ML-r2SCAN+rVV10 with HSE06 band edges gives Cmce Ga(100)/I4₁/amd CaCrO₄(100) (remark: this method failed a lab check) a barrier height ΦBn of 0.23 eV.
ML-r2SCAN+rVV10 with HSE06 band edges predicts that P6₃/mmc C(0001)/Pmc2₁ AlGaN₂(100) [wurtzite (11-20)] (remark: this method failed a lab check) has a barrier height ΦBn of 2.43 eV.
ML-r2SCAN+rVV10 with HSE06 band edges gives Ccce AuSn₄(001)/F-43m BAs(110) (remark: this method failed a lab check) a barrier height ΦBn of 1.52 eV.
ML-r2SCAN+rVV10 with HSE06 band edges gives P4/mbm Mo3B2(100) on F-43m NbRuSb(110) (remark: this method failed a lab check) a barrier height ΦBn of 0.39 eV.
ML-r2SCAN+rVV10 with HSE06 band edges predicts that Fm-3m Rh(110)/P-3m1 CaMg₂Sb₂(0001) (remark: this method failed a lab check) has a barrier height ΦBn of 0.58 eV.
ML-r2SCAN+rVV10 with HSE06 band edges predicts that Fm-3m YB12(110) on C2/c Y2GeO5(20-1) (remark: this method failed a lab check) has a barrier height ΦBn of 1.51 eV.
ML-r2SCAN+rVV10 with HSE06 band edges predicts that P6₃/mmc MnAs(10-10)/Cmc2₁ Y₃GaO₆(110) (remark: this method failed a lab check) has a barrier height ΦBn of 2.26 eV.
ML-r2SCAN+rVV10 with HSE06 band edges gives I4/mmm TiGa3(001) on F-43m CdTe(110) (remark: this method failed a lab check) a barrier height ΦBn of 0.14 eV.
ML-r2SCAN+rVV10 with HSE06 band edges predicts that P63/mmc Dy(0001) on R-3m KTbS2(0001) (remark: this method failed a lab check; 4f levels left out) has a barrier height ΦBn of 2.85 eV.
ML-r2SCAN+rVV10 with HSE06 band edges predicts that Fm-3m HfN(100)/F-43m ZnS(110) (remark: this method failed a lab check) has a barrier height ΦBn of 1.07 eV.
ML-r2SCAN+rVV10 with HSE06 band edges predicts that P4/mmm TaRu(101)/P6₃/mmc SrIn₂P₂(0001) (remark: this method failed a lab check) has a barrier height ΦBn of 0.92 eV.
ML-r2SCAN+rVV10 with HSE06 band edges predicts that P-3m1 PtSe₂(0001)/P-4m2 AlInP₂(001) [zincblende (100)] (remark: this method failed a lab check) has a barrier height ΦBn of 1.85 eV.
ML-r2SCAN+rVV10 with HSE06 band edges predicts that P6₃/mmc Ru(10-11)/P2₁/c LaTaO₄(001) (remark: this method failed a lab check) has a barrier height ΦBn of 1.58 eV.
ML-r2SCAN+rVV10 with HSE06 band edges gives Imm2 Cu₂SnTe₃(121)/P-3m1 HfS₂(0001) (remark: this method failed a lab check) a barrier height ΦBn of 0.27 eV.
ML-r2SCAN+rVV10 with HSE06 band edges predicts that P-62m Pd2Si(10-10) on F-43m GaN(110), fit 2 (remark: this method failed a lab check) has a barrier height ΦBn of 0.96 eV.
ML-r2SCAN+rVV10 with HSE06 band edges gives Pm-3m PrMg(100)/R-3m KAuO₂(10-14) (remark: this method failed a lab check; 4f levels left out) a barrier height ΦBn of 0.85 eV.
ML-r2SCAN+rVV10 with HSE06 band edges gives I4₁md NbP(001)/Fm-3m CdF₂(111) (remark: this method failed a lab check) a barrier height ΦBn of 0.25 eV.
ML-r2SCAN+rVV10 with HSE06 band edges predicts that Pnma HfSi(210)/P3₁21 B₂O₃(01-11) (remark: this method failed a lab check) has a barrier height ΦBn of 3.08 eV.
ML-r2SCAN+rVV10 with HSE06 band edges gives Fd-3m TiW(100) [bcc (100)] on F-43m AlP(110) (remark: this method failed a lab check) a barrier height ΦBn of 0.69 eV.
ML-r2SCAN+rVV10 with HSE06 band edges predicts that Im-3m Nb(100)/Imma Zn₂SnO₄(100) [spinel (110)] (remark: this method failed a lab check) has a barrier height ΦBn of -0.14 eV.
ML-r2SCAN+rVV10 with HSE06 band edges gives Fm-3m Al(100)/Pnma BaCO₃(101) (remark: this method failed a lab check) a barrier height ΦBn of 2.21 eV.
ML-r2SCAN+rVV10 with HSE06 band edges predicts that C2/m Ni3Sn4(20-1) on Pnma ScAlO3(100) (remark: this method failed a lab check) has a barrier height ΦBn of 2.46 eV.
ML-r2SCAN+rVV10 with HSE06 band edges predicts that Fm-3m Ag(111) on Pn-3m Cu2O(111) (remark: this method failed a lab check) has a barrier height ΦBn of 0.88 eV.
ML-r2SCAN+rVV10 with HSE06 band edges predicts that Pm-3m PrMg(110)/I-4 ZnAl₂Te₄(100) (remark: this method failed a lab check; 4f levels left out) has a barrier height ΦBn of 0.98 eV.